Surrogate-model predictions

zinc-blende CdTe, nearest-neighbor pair of a N_i interstitial and a Br atom occupying a Te site by surrogate HSE06 -> binding energy for all-neutral constituents 1.68 eV
anatase TiO2, Nb on Ti's site next to interstitial Mn by estimated HSE06 -> complex binding energy for total charge +2 0 eV
zinc-blende InP, single Fe interstitial with interstitial Cu as its nearest neighbour by estimated HSE06 -> binding energy, neutral complex from neutral partners 0.24 eV
α-Al2O3, Fe on Al's site next to Mg on Al's site by estimated HSE06 -> binding energy of the complex formed via Fe_Al(-1) + Mg_Al(-1) → Fe_Al–Mg_Al(-2) -0.41 eV
4H-SiC in P63mc, fluorine on the carbon site beside a gold atom occupying a carbon site by ML-predicted HSE06 -> binding energy of the -1 complex 2.38 eV
rhombohedral LaAlO3, nearest-neighbor pair of W replacing a La atom and Ba substituting for Al by estimated HSE06 -> pair binding energy for a Fermi level at mid-gap 0.96 eV
α-quartz SiO2, B on Si's site next to Y on Si's site by ML-predicted HSE06 -> binding energy with the Fermi level at the valence band's top 1.58 eV
monoclinic ZrO2 in P21/c, substitutional indium on the zirconium sublattice next to a Mg_Zr substitution by ML-predicted HSE06 -> binding energy of the +2 complex 0.65 eV